Surrogate-model predictions

[ML-estimated DFT-r2SCAN] SiC in P6₃mc, no. 186, v_C-mediated Ni_C diffusion, 4H, charge state +2: migration barrier = 4.74 eV